Estimates, from a fitted model

Columns: ML-estimated band gap [eV]; ML-estimated bulk modulus K [GPa]; ML-estimated thermal conductivity [W/(m K)]; ML-estimated volume per atom [Å^3]
In0.5Cr0.5SiTe3: 0.40, 33.1, 0.79, 29.0
Fe1.8Ni0.2O3: 2.07, 207, 8.5, 10.08
AgBi0.92Hg0.08Se0.8S0.6Te0.6: 0.44, 47.5, 0.280, 25.8
Bi1 Cl1 S2 Sr1 (P4/nmm): 1.18, 43.5, 0.92, 26.3
Er1 Lu1 O6 Te1: 4.20, 156, 3.49, 12.87
SrCuSb0.3N0.7: 1.06, 73, 3.36, 19.80
AgCd0.25Mn0.75AsS3: 2.02, 41.0, 0.53, 21.6
GaV2.4Nb1.6Se8: 0.14, 80, 1.66, 20.6
Br3 H3 In1 N1: 3.55, 13.4, 1.13, 20.4
GaSb0.01P0.99: 2.21, 86, 53, 20.4
ZnSi1.84Pt0.16: 0.95, 99, 19.2, 16.60
Na2CdGeS4: 2.93, 33.9, 1.52, 23.9
Rb2Hg3S3.25Se0.75: 2.20, 25.1, 0.407, 28.1
NiGa2Cl7.85F0.15: 3.66, 14.5, 1.21, 25.6
P63mc Zn0.95Cu0.05O: 3.15, 140, 17.7, 11.91
Ir0.522Pt0.058Rh0.36Se2: 0.64, 105, 3.10, 19.10
La0.41Al0.59N: 3.35, 150, 4.90, 12.99
Cd1 Na1 Sb1: 0.50, 30.8, 1.12, 27.0
K1 O7 Se2 Ta1: 4.52, 29.4, 1.66, 15.62
Be4P3: 1.43, 94, 15.8, 12.94
Br2 Cu1 H4 O8: 2.99, 24.5, 1.44, 11.62
SrLi4Gd4O9: 5.81, 110, 1.88, 12.64
Rb0.03PrH2.97O3: 5.31, 60, 2.18, 9.87
Ba2 Hf1 Rb6 Se5 Te2: 2.43, 19.3, 0.54, 38.9